compound; symmetry; theory; result
Na3LuBr6; R32; ML-r²SCAN+rVV10; cohesive energy E_c including the spin-orbit interaction 3.44 eV per atom
CuCrIn2Se6; C2; ML-r²SCAN+rVV10; d ln M/d ln V 0.39
Ba3Ge4Si4; Immm; ML-r²SCAN; DOS at the Fermi level 0.382 per eV per atom
ScCo12; I4/mmm; ML-r²SCAN; cohesive energy of the solid 4.70 eV per atom
VMo4In; C2/m; ML-r²SCAN; net magnetic moment μ 0.000 μ_B/atom
Ba8Mn3Os4WO24; Pm-3m; ML-r²SCAN+U; speed of sound (longitudinal) 5.59 km s⁻¹
PuMn2Pd3; P4bm; ML-r²SCAN; v_F,rms 2.46 ×10⁵ m/s
Ta4C2BiTe; P-6m2; ML-r²SCAN; plasmonic quality factor −ε_1/ε_2 at 633 nm 0.23
CaSr2Au; P4mm; ML-r²SCAN; cohesive energy of the solid 2.68 eV per atom
Tl3SbO3; P213; ML-r²SCAN; specific heat c_v at 298 K 0.200 J g⁻¹ K⁻¹
Cu3Nb4Ga12; Im-3; ML-r²SCAN; magnetisation μ_0M 0.028 T
CaTiO3; R-3; ML-HSE; R (below E_g) 0.112
laurionite-type Ba(OH)I; -; ML-r²SCAN; Debye characteristic temperature from the first moment of the phonon spectrum 931 K
Hf5Co11; P4mm; ML-r²SCAN; cohesive energy E_c including the spin-orbit interaction 5.28 eV per atom
Ba2VI6; P-31m; ML-r²SCAN+U+rVV10; hole effective mass along the c axis 8.0 m_0
Ca4DyPt5; I4mm; ML-r²SCAN; colour parameter L* 85.7